- V3YO9 (C2/m): ML-r²SCAN+U Young's modulus E 62 GPa
- Nb2Sc2Si3Ge (P-1): ML-DFT (r2SCAN) Young's modulus E 223 GPa
- Hf3MoN4 (Pm-3m): ML-DFT (r2SCAN) Young's modulus E 383 GPa
- RuV2Sb (Ama2): ML-DFT (r2SCAN) Young's modulus E 233 GPa